{"compound": "orthorhombic BaZrSe3 (barium zirconium selenide)", "space_group": "Pnma, No. 62", "system": "(101)-oriented surface, from the bulk band edges", "method": "ML-r2SCAN+rVV10", "ionization potential [eV]": 5.33}
{"compound": "monoclinic Be3AlN3", "space_group": "P21/c, No. 14", "system": "(10-1)-oriented surface, from the bulk band edges", "method": "ML-HSE", "ionization potential [eV]": 5.66}
{"compound": "monoclinic LiSc2AlZn4Cu10Pd2", "space_group": "P2/m, No. 10", "method": "ML-r²SCAN", "plasma frequency [eV]": 5.17}
{"compound": "MgCu2(111) contact to c-BN(111)A, lattice match 4", "method": "ML-r2SCAN+rVV10 with HSE06 band edges", "remark": "this method failed a lab check", "electron barrier [eV]": 3.08}
{"compound": "Fm-3m LiBr(110) on R-3m B6Sb(01-12)", "method": "ML-r2SCAN+rVV10", "remark": "this method failed a lab check", "work of separation [J/m²]": 0.87}
{"compound": "monoclinic W3Ag4Sb2", "space_group": "C2/m, No. 12", "method": "ML-r²SCAN", "plasma frequency [eV]": 3.37}
{"compound": "CaSnO3/Sr0.5Pb0.5HfO3 heterojunction, (001) orientation, at the in-plane lattice constant of PbTiO3", "method": "an ML model of a dielectric-dependent hybrid+SOC", "remark": "this method failed a lab check", "electron barrier from the first layer into the second [eV]": 0.63}
{"compound": "Rb2MgS2O6(H2O)2 (2L)", "method": "ML-r2SCAN+rVV10", "remark": "this method failed a lab check", "work of separation [J/m²]": 0.442}
{"compound": "monoclinic NaGdSiS4", "space_group": "P21, No. 4", "system": "S antisite on the Gd site", "method": "ML-r2SCAN+rVV10 with HSE06 band edges", "remark": "further charges may be stable", "transition level above valence band (+1/0) [eV]": 1.08}
{"compound": "cubic Cu (copper)", "space_group": "Fm-3m, No. 225", "system": "Al at infinite dilution", "method": "ML-r²SCAN", "heat of solution from its element [eV]": -0.76}
{"compound": "orthorhombic Pd2O3 (palladium sesquioxide)", "space_group": "Cmmm, No. 65", "system": "(010)-oriented surface", "method": "ML-GGA-PBEsol", "work function [eV]": 6.37}
{"compound": "cubic Au (gold)", "space_group": "Fm-3m, No. 225", "system": "Hf at infinite dilution", "method": "ML-r²SCAN", "heat of solution from its element [eV]": -1.80}
{"compound": "Tm6ReO12", "space_group": "R-3", "system": "(0001) surface, from the bulk band edges", "method": "ML-r²SCAN", "remark": "4f levels left out", "ionization potential [eV]": 4.20}
{"compound": "orthorhombic HoTiFeSi5", "space_group": "Pnnm, No. 58", "method": "ML-r²SCAN", "mean linear thermal expansion at 300 K [ppm/K]": 9.2}
{"compound": "orthorhombic SbPO4 (antimony(III) phosphate)", "space_group": "Pnma, No. 62", "system": "(001)-oriented surface, from the bulk band edges", "method": "ML-HSE", "ionization potential [eV]": 7.69}
{"compound": "tetragonal P4N4Br8", "space_group": "P42/n, No. 86", "method": "ML-r2SCAN+rVV10", "shear modulus [GPa]": 7.1}